Values estimated by a neural network for real and hypothetical materials

Calculations on a film of Ca5Ge3 on AlGaN2(0001) with ML-r2SCAN with HSE06 band edges (remark: this method failed a lab check) yield a Schottky barrier Φp of 3.14 eV.